Rough figures, taken from calculations and perturbed at random.

The binding energy (positive if they attract) (Ga_Si(-1) + Hf_Si(0) → Ga_Si–Hf_Si(-1)) for a Hf–Ga defect pair (Hf_Si–Ga_Si) in alpha-quartz silicon dioxide (P3₂21) (remark: Ga_Si–Hf_Si(-1) is lower with its parts further apart), according to approximate PBE0, is about -0.09 eV.
Based on approximate PBE0, the binding energy (positive if they attract) (Al_Si(-1) + F_O(-1) → Al_Si–F_O(-2)) for a F–Al defect pair (F_O–Al_Si) in orthorhombic disilicon dinitride oxide (Cmc2₁) is estimated at about -0.75 eV.
System: a H–P defect pair (Hᵢ–P_Si) in zircon (ZrSiO₄); functional: approximate HSE06; binding energy (positive if they attract) (P_Si(+1) + H_i(+1) → P_Si–H_i(+2)): 0.0 eV.
We report the approximate HSE06 binding energy (positive if they attract) (In_Ga(0) + Li_i(+1) → In_Ga–Li_i(+1)) for a Li–In defect pair (Liᵢ–In_Ga) in zinc-blende gallium(III) arsenide (F4̄3m) as about -0.13 eV.
The binding energy (positive if they attract) (F_C(+3) + Ga_Si(-1) → F_C–Ga_Si(+2)) obtained with approximate HSE06 for a Ga–F defect pair (Ga_Si–F_C) in 4H-carborundum is about 2.22 eV.
The approximate HSE06 prediction for the binding energy (positive if they attract) (Fermi level at the host's own trapped hole's level) of a Fe–C defect pair (Fe_Ga–C_O) in beta-gallia (C2/m) (remark: the host may rearrange around C_O–Fe_Ga(+6); C_O–Fe_Ga(+6) may not be converged; C_O(+5) may not be converged) is about 2.02 eV.
According to approximate HSE06, the binding energy (positive if they attract) (S_Si(+1) + Zn_Si(-1) → S_Si–Zn_Si(0)) for a Zn–S defect pair (Zn_Si–S_Si) in c-elemental silicon equals about 2.43 eV.
Applied to a Sn–C defect pair (Sn_Si–C_O) in alpha-quartz silicon dioxide, approximate r²SCAN gives the binding energy (positive if they attract) (C_O(-1) + Sn_Si(0) → C_O–Sn_Si(-1)) as 1.2 eV.
Property: binding energy (positive if they attract) (In_Sn(-1) + K_Sn(-1) → In_Sn–K_Sn(-2)); system: In on Sn's site next to K on Sn's site in alpha-SnO (P4/nmm); approximate HSE06 value: 0.33 eV.
The short answer is that the approximate r²SCAN binding energy (positive if they attract) (C_O(+1) + C_O(+1) → C_O–C_O(+2)) for C on O's site next to C on O's site in HfO2 (Pca21) (remark: a level of C_O–C_O may be missing) is about 5.6 eV.
Turning to Ti on Mo's site next to a vacancy of Mo in 2H-MoS2 (P63/mmc) (remark: Ti_Mo–v_Mo(-3) may not be converged), the approximate HSE06 binding energy (positive if they attract) (Ti_Mo(-2) + v_Mo(-1) → Ti_Mo–v_Mo(-3)) amounts to about 0.09 eV.
The approximate HSE06 number for the binding energy (positive if they attract) (Fermi level at the conduction band's bottom) of a Ta–La defect pair (Ta_Hf–La_Hf) in ferroelectric orthorhombic hafnium dioxide (remark: some electrons of La_Hf–Ta_Hf(-6) may be the host's own; La_Hf–Ta_Hf(-6) may not be converged; some electrons of Ta_Hf(-5) may be the host's own; Ta_Hf(-5) may not be converged) is about -0.4 eV.
What does approximate PBE0 give for the binding energy (positive if they attract) (v_O(+2) + H_i(+1) → v_O–H_i(+3)) of a H–vacancy defect pair (Hᵢ–Vac_O) in hexagonal lanthanum(III) oxide (P3̄m1)? -0.40 eV.
In the case of a Ga–C defect pair (Ga_Al–C_O) in corundum (aluminium oxide) (remark: some electrons of Ga_Al(-2) may be the host's own), the binding energy (positive if they attract) (Fermi level at the conduction band's bottom) from approximate HSE06 is about -0.4 eV.
If you need the binding energy (positive if they attract) (Fermi level at the host's own trapped hole's level) for an O–Zr defect pair (Oᵢ–Zr_Ga) in beta-gallia, approximate HSE06 gives about -0.25 eV.
